Surrogate-model predictions

ML-estimated r2SCAN+rVV10 gives Ni(111) on a RuB2(210) substrate (remark: this method has passed no lab check, and failed one on pairs that react) a W_sep of 4 J m-2. ML-estimated r2SCAN+rVV10 gives cubic Nb(110) with a cubic Pt(100) overlayer a W_sep of 6.4 J m-2.